A fitted model's guesses for real and hypothetical materials (not simulated directly)

## Hf2V2N3 [C2/m]
ML-DFT-r2SCAN results
ρ(300 K): 40 micro-ohm cm

## Ti5Cu3Re5Si3Mo [C2/m]
ML-DFT-r2SCAN results
ρ(300 K): 70 micro-ohm cm

## Nb2OF4 [Im-3m, cubic]
ML-DFT-r2SCAN results
ρ(300 K): 86 micro-ohm cm

## ScMn6Sn6 [P6/mmm]
ML-DFT-r2SCAN results
ρ(300 K): 53 micro-ohm cm

## Lu2CoTa4Ge2 [I4/mmm, tetragonal]
ML-DFT-r2SCAN results
ρ(300 K): 60 micro-ohm cm

## ZrCo4Au [F-43m, cubic]
ML-DFT-r2SCAN results
ρ(300 K): 34 micro-ohm cm

## CoNb2Se6 [Cm, monoclinic]
ML-DFT-r2SCAN results
ρ(300 K): 135 micro-ohm cm

## Lu2AlZn4Cu [I4/mmm, tetragonal]
ML-DFT-r2SCAN results
ρ(300 K): 16 micro-ohm cm

## MnGaPo2 [P4/nmm, tetragonal]
ML-DFT-r2SCAN results
ρ(300 K): 91 micro-ohm cm

## Ti5Si3C [P6_3/mcm, hexagonal]
ML-DFT-r2SCAN results
ρ(300 K): 65 micro-ohm cm

## SmIn2Zn4 [Immm]
ML-DFT-r2SCAN results
ρ(300 K): 19 micro-ohm cm

## Fe5SiP [P4/mmm, tetragonal]
ML-DFT-r2SCAN results
ρ(300 K): 38 micro-ohm cm

## HfNbIn2 [P4/nmm, tetragonal]
ML-DFT-r2SCAN results
ρ(300 K): 19 micro-ohm cm

## ordered TbCu3Ga0.5Al4.5 [P6/mmm, hexagonal]
ML-DFT-r2SCAN results
ρ(300 K): 14 micro-ohm cm

## ZrMn3P2 [C2/m, monoclinic]
ML-DFT-PBEsol results
ρ(300 K): 131 micro-ohm cm

## Nd6MgS8 [Fm-3m]
ML-DFT-r2SCAN results
ρ(300 K): 27 micro-ohm cm